ML-r²SCAN+U gives Sr2MnPdF10 (strontium manganese palladium fluoride) (C2/m, monoclinic) (absolute temperature 300 K) a CV/V of 2.51 MJ/(m³ K).
ML-DFT-r2SCAN gives SrSnPb3O9 (strontium tin lead oxide) (P-6c2, hexagonal) a max. piezo charge constant d (shear mode) of 1.82 pC/N.
ML-DFT-r2SCAN predicts that Hf5Ge3O (P6_3/mcm, hexagonal) has a Debye temperature of 365 K.
ML-DFT-r2SCAN gives intermetallic Ca2NiTl3 (P6_3/mmc, hexagonal) a luminous transmittance T_lum for a 10 nm thin film of 25.8 %.
ML-r²SCAN+SOC predicts that C20H18CuN2O10 (P-1, triclinic) has a SOC-induced valence-band spin splitting of 0.00 meV.
ML-DFT-r2SCAN predicts that Co2C (Pnnm) has a CIE 1976 lightness of 77.4.
ML-DFT-r2SCAN gives PtAg5Cu6AlTm (Pmm2, orthorhombic) a Fermi-level density of states of 0.325 per eV per atom.
ML-DFT-r2SCAN predicts that MgCoAs (magnesium cobalt arsenide) (Pnma, orthorhombic) has a density of 5.83 g/cm3.